Predictions of a model fitted to DFT for known or invented materials (not first-principles results)

## Zr2GeO6 (P-1)
ML-r2SCAN+rVV10 results
cell volume per atom: 11.5 A^3/atom

## TaPt2Pd (I4/mmm)
ML-r²SCAN results
cell volume per atom: 15.4 A^3/atom

## SnSiSe3 (P2_1, no. 4)
ML-r2SCAN+rVV10 results
cell volume per atom: 27.4 A^3/atom

## NiMg2Sb (F-43m, no. 216)
ML-r²SCAN results
cell volume per atom: 17.7 A^3/atom

## ZrCu2Gd2S5 (P6_122, no. 178)
ML-r2SCAN+rVV10 results
cell volume per atom: 19.7 A^3/atom

## Bi6Cr5Ti14Sb4 (P-1, no. 2)
ML-r²SCAN results
cell volume per atom: 20.2 A^3/atom

## Ru3Co8Zn12Mn2O5 (Cm, no. 8)
ML-r²SCAN results
cell volume per atom: 12.0 A^3/atom

## ZrCdCaSe4 (Ama2, no. 40)
ML-r2SCAN+rVV10 results
cell volume per atom: 26.3 A^3/atom